ML estimates for real and hypothetical materials (not first-principles results)

| formula | symmetry | system | functional | ionization potential [eV] |
|---|---|---|---|---|
| MgZn₂S₃ (001) | Imm2, #44 | from the bulk band edges | ML-r2SCAN+rVV10 | 6.5 |